Estimates from a network trained on simulations for known or invented materials (not simulated directly).

Q: What does ML-r2SCAN+rVV10 give for K<sub>2</sub>Ni<sub>2</sub>Te<sub>3</sub> (space group C2/m, No. 12)?
A: The estimated SOC-corrected band gap is 0.0 eV.

Task: estimate the ML-r²SCAN result for Y<sub>6</sub>RhGa<sub>5</sub> (space group Cmmm, No. 65).
Answer: interband contribution to ε<sub>2</sub> at 1 eV 36

Task: estimate the ML-r²SCAN result for SrPt(AsO<sub>4</sub>)<sub>2</sub> (space group P-3, No. 147).
Answer: valence-band hole effective mass within the ab plane 5 m0

Task: estimate the ML-r2SCAN+rVV10 result for LaY<sub>4</sub>Se<sub>5</sub> (space group P4/mbm, No. 127).
Answer: imaginary part of the dielectric function at 633 nm 2